Learned estimates of DFT results for possibly hypothetical materials:

Y6Ti3Al3Ga3C7 (space group P63/mmc) / ML-r2SCAN meta-GGA / bulk modulus 115 GPa
CsGa₃Sb₂Zr₁₁ (space group P4/mmm) / ML-r2SCAN meta-GGA / bulk modulus 61 GPa
Ag₂PtY₈ (space group C2/m) / ML-r2SCAN meta-GGA / bulk modulus 57 GPa
CsGeSbTe₃ (space group P2₁/m) / ML-r²SCAN+rVV10 / bulk modulus 21.6 GPa
RaNa2SnAs2S7 (space group I-42m) / ML-r²SCAN+rVV10 / bulk modulus 25.8 GPa
MgPdRu₂Y₄ (space group R3̄m) / ML-r2SCAN meta-GGA / bulk modulus 90 GPa
Ag₃Se₈SnY₃ (space group R3̄m) / ML-r²SCAN+rVV10 / bulk modulus 55 GPa
CaO₆SbV (space group P3̄1c) / ML-r2SCAN meta-GGA / bulk modulus 112 GPa
LiO₄Y (space group Cmmm) / ML-r2SCAN meta-GGA / bulk modulus 104 GPa
B₈S₃Te₉ (space group C2/m) / ML-r²SCAN+rVV10 / bulk modulus 29.3 GPa
AgAl₆Ga₆Zn₃ (space group P4mm) / ML-r2SCAN meta-GGA / bulk modulus 78 GPa
B₃CuK₃O₇ (space group C2/m) / ML-r2SCAN meta-GGA / bulk modulus 41.4 GPa
Cr₁₀Pd₅Se₁₈Te₁₂ (space group Imm2) / ML-r²SCAN+U / bulk modulus 50.1 GPa
BaInSe₃ (space group P2₁2₁2₁) / ML-r2SCAN meta-GGA / bulk modulus 30.9 GPa
Al₃Fe₉Ga₆Sc (space group Immm) / ML-r2SCAN meta-GGA / bulk modulus 126 GPa
Co14Mo (space group P42/mnm) / ML-r2SCAN meta-GGA / bulk modulus 206 GPa
GdPb₂RbSe₆ (space group P3̄1m) / ML-r2SCAN meta-GGA / bulk modulus 20.0 GPa
Co₃Fe₇GeO₁₆Zn (space group P1) / ML-r²SCAN+U / bulk modulus 183 GPa
B₁₂CsSb₆Sr₉ (space group P3̄1m) / ML-r²SCAN+rVV10 / bulk modulus 41.7 GPa
AlS₃Y (space group Ama2) / ML-GGA-PBEsol / bulk modulus 29.1 GPa
Ni₂PtSi (space group Fmmm) / ML-r2SCAN meta-GGA / bulk modulus 234 GPa
Ir₂LaScZn (space group I4̄m2) / ML-r2SCAN meta-GGA / bulk modulus 121 GPa
CsSe (space group Fm3̄m) / ML-r2SCAN meta-GGA / bulk modulus 12.9 GPa
orthorhombic CrO₃Y / ML-r²SCAN+U / bulk modulus 205 GPa
CGaNbV₂ (space group Cmcm) / ML-r2SCAN meta-GGA / bulk modulus 198 GPa
Co₂Na₃Ni₆O₁₂Sc (space group P2₁) / ML-r²SCAN+U+rVV10 / bulk modulus 178 GPa
ScGa3 (space group Pm-3m) / ML-r2SCAN meta-GGA / bulk modulus 84 GPa
N₂TaTiZn (space group C2/m) / ML-r2SCAN meta-GGA / bulk modulus 214 GPa
CoGaRh₂Sc₄ (space group R3̄m) / ML-r2SCAN meta-GGA / bulk modulus 118 GPa
GeCoS2 (space group Ibam) / ML-r²SCAN+rVV10 / bulk modulus 46.7 GPa
Co₂Ge₂HfTh (space group Pnma) / ML-r2SCAN meta-GGA / bulk modulus 134 GPa
PbS₂Sn (space group P2₁/m) / ML-r²SCAN+rVV10 / bulk modulus 33.6 GPa